# Neural-network predictions for materials that may not exist

Calculations on HfZnGe in C2/m with ML-r²SCAN yield a luminous transmittance T_lum for a 10 nm thin film of 21.1 %.
With ML-r²SCAN, we obtain for Ru2HfSn in P4/mmm a ħω of the lowest plasmon of 17.3 eV.
Calculations on ordered Rb0.5Li0.5AcIBr3 in P2_1/m with ML-r2SCAN+SOC yield a spin-orbit-induced spin splitting in the valence band of 0.00 meV.
Calculations on Mo11Cr5 in Pm with ML-r²SCAN yield a modulus of the electron spin polarization P(EF) of 0.7 %.